Learned estimates of DFT results for possibly hypothetical materials.

With an ML model of the study of adsorption in HSE06 (starting from r2SCAN's structures), we obtain for La2W2Au(010) (Cmmm) an adsorption energy of NH3 by HSE06 of -0.70 eV.
Calculations on Pd(111) on SrO(110) (rock salt structure) with ML-r2SCAN+rVV10 with HSE06 band edges yield an electron barrier of 2.37 eV.
With ML-r2SCAN+rVV10, we obtain for a-Nb0.4Pb0.3Zr0.21Bi0.09O1.86 (remark: a learned potential made the glass) a density of 6.20 g/cm³.
With ML-r²SCAN, we obtain for Ca8Al3W9Au4 (P63/mmc) a shear modulus of 46.6 GPa.
With ML-r2SCAN+rVV10, we obtain for orthorhombic PdS2(001) with a TiO2(101) (I41/amd) overlayer (remark: this method failed a lab check) a work of separation of 0.38 J/m².
With ML-r2SCAN+rVV10 with HSE06 band edges, we obtain for TiN(001) on WO3(001) (monoclinic tungsten trioxide structure) an electron barrier of 0.10 eV.
With ML-r2SCAN+rVV10 with HSE06 band edges, we obtain for a Mg substitutional on Al in Ba3Al3As5 (R-3c) (remark: further charges may be stable) a transition level above valence band (0/-1) of 0.16 eV.
With ML-HSE06+SOC, we obtain for the InAs/In0.5625Ga0.4375As0.8125Sb0.1875 heterojunction on a (110) Al0.6875Ga0.3125Sb substrate (remark: this method failed a lab check) an electron barrier from the first layer into the second of 0.01 eV.
With ML-r²SCAN, we obtain for BaCu2Pd4S5 (R-3) a plasma frequency of 1.90 eV.
Calculations on Ba2Hg(HAsO4)2(H2AsO4)2(011) (P21/c) (from the bulk band edges) with ML-HSE06 yield an ionization energy of 7.78 eV.
With ML-r2SCAN with HSE06 band edges, we obtain for a Ti substitutional on Ge in Sr5Hf4Ge3O19 (R3m) (remark: further charges may be stable) a transition level above valence band (+1/0) of 0.64 eV.
With ML-r²SCAN, we obtain for Pu5Ir3 (I4/mcm) a predicted band gap of 0.00 eV.
With ML-r2SCAN+rVV10, we obtain for P6322 Ni3N(11-21) on P63/mmc MoSe2(0001), fit 2 (remark: this method failed a lab check) a work of separation of 1.11 J/m².
Calculations on Ni8ZnSn2 (Immm) with ML-r²SCAN yield a plasma frequency of 3.74 eV.
Calculations on an isolated Pd impurity in bismuth-II with ML-r2SCAN+rVV10 yield a heat of solution from its element of 0.21 eV.
Calculations on a-Zn0.6In0.22Ge0.18O1.29 with ML-r²SCAN (remark: a learned potential made the glass) yield a static dielectric constant of 12.8.
Calculations on Ni4Ag8Ge3CO16 (R-3) with ML-r²SCAN yield a hole mass of 4.8 m_e.
Calculations on a-Ti0.41Y0.3Si0.29O1.85 with ML-r²SCAN (remark: a learned potential made the glass) yield a predicted gap with tail states of 3.25 eV.
Calculations on lanthanum borate (LaBO3) (Pnma) with ML-r2SCAN, quasi-harmonic to first order yield a mean linear thermal expansion at 300 K by r2SCAN of 11.2 10⁻⁶/K.
With ML-r2SCAN with HSE06 band edges, we obtain for the Fe self-interstitial in iron(III) fluoride (FeF3) (I-4) (Δμ at the growth limit of lowest defect ΔH_f) (remark: further charges may be stable) a formation energy with Fermi level in mid gap of -0.83 eV.
Calculations on a (0001)-oriented surface of neodymium oxyselenide (Nd2O2Se) (P-3m1) (from the bulk band edges) with ML-HSE06 (remark: 4f levels left out) yield an ionization energy of 5.06 eV.
Calculations on Y6RhIn2 (P-62m) with ML-r²SCAN yield a plasma frequency of 2.50 eV.
Calculations on Sc8SnS7Ba48 (R-3) with ML-r2SCAN+U yield a bulk modulus of 12.4 GPa.
With ML-r2SCAN with HSE06 band edges, we obtain for a C substitutional on P in Na2P3 (Fmmm) (Δμ at the growth limit of lowest defect ΔH_f) (remark: further charges may be stable) a formation energy with Fermi level in mid gap of 2.19 eV.